ML-r2SCAN gives Ba6Rh2Au (10-11) [P-31m, #162] a work function of 2.27 eV. ML-r2SCAN+rVV10 predicts that Rb2CdSb(SH)S3 (010) [P-1, #2] (from the bulk band edges) has an ionization energy of 4.70 eV. ML-r2SCAN gives In5Ru2 (11-20) [R-3m, #166] a work function of 4.25 eV. ML-r2SCAN gives RhMn2Se4 [C2/m, #12] a predicted band gap of 0.00 eV. ML-r2SCAN predicts that La3RhSi2 [Pnma] has a plasma frequency of 1.17 eV. ML-r2SCAN+rVV10 gives monolayer WS2 on Ca2N a unrelaxed work of separation of 1.41 J/m². ML-r2SCAN with HSE06 band edges predicts that the Si(110)–V2AlC interface, with segregated Ag (remark: this method failed a lab check) has an electron barrier of 0.42 eV. ML-r2SCAN predicts that amorphous silicon titanium oxide (Si0.69Ti0.31O2) (remark: a learned potential made the glass) has a static dielectric constant of 6.24.